Within ML-HSE, Cr5NiPt6RhAu4O12 (Pmm2) is found to have a predicted band gap of 0.0 eV.
amorphous Al2O3-Sc2O3-La2O3 (31 mol% Sc2O3 and 24 mol% La2O3, balance Al2O3) was studied in ML-r2SCAN+rVV10 (remark: a learned potential made the glass), where its density equals 4.3 g/cm³.
amorphous Te46Si37Sn17 was studied in ML-r²SCAN (remark: a learned potential made the glass), where its static dielectric constant equals 20.
Within ML-r2SCAN with HSE06's shift, amorphous Ga68In32 (remark: a learned potential made the glass; this method failed a lab check) is found to have a predicted Tauc gap of 1.0 eV.
BiIn0.75Lu0.25O3/PbTiO3 on PrScO3(001) was studied in an ML model of a dielectric-dependent hybrid with spin–orbit coupling (remark: this method failed a lab check), where its electron barrier from the first layer into the second equals -1.1 eV.
amorphous Co40Si22Fe20B18 was studied in ML-r²SCAN (remark: a learned potential made the glass), where its formation energy equals -0.1 eV/atom.
Within ML-r²SCAN, Eu2RhO4 (I41/acd) is found to have a formation energy of -2.5 eV per atom.
the a-NdFeO3/4H-SiC interface was studied in ML-r2SCAN with hybrid band edges (remark: a learned potential made the glass; this method failed a lab check; 4f levels left out), where its electron barrier equals 0.0 eV.
Within ML-r²SCAN, the YSc2Ag6(1 3 1) surface (C2/m) is found to have a surface energy of 1.2 J/m².
Within ML-r²SCAN, C13H12S2 (P21212) is found to have a mean lattice thermal conductivity with one isotope of each element at 300 K by the Boltzmann equation in r2SCAN of 1.4 W/(m K).
Within ML-r2SCAN+rVV10 with HSE06 band edges, gadolinium incorporated on the thallium sublattice (Gd_Tl) in Tl2SiS3 (P-1) (at the allowed chemical potentials that minimize its formation energy) (remark: further charges may be stable) is found to have a formation energy with Fermi level in mid gap of 1.2 eV.
Li3CoNiRh8Au3 (P2/m) was studied in ML-r²SCAN, where its predicted band gap equals 0.0 eV.
the Li5Ni4AlTi2O12(0 2 1) surface (C2) was studied in ML-r²SCAN, where its surface energy equals 1.1 J/m².
Within ML-HSE06 with spin–orbit coupling, Hg0.6875Cd0.0625Mg0.25S0.875Se0.125/In0.625Ga0.375P on GaAs(110) (remark: this method failed a lab check) is found to have an electron barrier from the first layer into the second of 1.0 eV.
Rb2PdS2 (Immm) was studied in ML-HSE, where its electronic permittivity equals 4.8.
Mo at infinite dilution in hafnium (P63/mmc) was studied in ML-r²SCAN, where its heat of solution from its element equals 1.2 eV.
Sc2Sr3O6 (C2/m) was studied in ML-PBE0, where its predicted band gap equals 5.5 eV.
Within ML-HSE, KGeH3 (Pnma) is found to have a predicted band gap of 3.2 eV.
Cobalt incorporated on the magnesium sublattice (Co_Mg) in magnesium metasilicate (C2/c) was studied in ML-r2SCAN with HSE06 band edges (remark: further charges may be stable), where its transition level above valence band (0/-1) equals 5.8 eV.
Ti4Ir7Ge6 (Im-3m) was studied in ML-GGA-PBEsol, where its formation energy equals -0.6 eV per atom.
Ti2CoIr2CuGa2 (P-4m2) was studied in ML-r²SCAN, where its predicted band gap equals 0.0 eV.
Within ML-r²SCAN, calcium pyrovanadate (P-1) (temperature: 300) is found to have a mean lattice thermal conductivity with one isotope of each element at 300 K by the Boltzmann equation in r2SCAN of 2.2 W/(m K).
Within ML-r2SCAN with hybrid band edges, the a-B2Si2O7/Si interface (remark: a learned potential made the glass; this method failed a lab check) is found to have an electron barrier of 3.5 eV.
A tungsten vacancy (V_W) in WTiS4 (P-6m2) was studied in ML-HSE (remark: further charges may be stable), where its transition level above valence band (0/-1) equals 0.3 eV.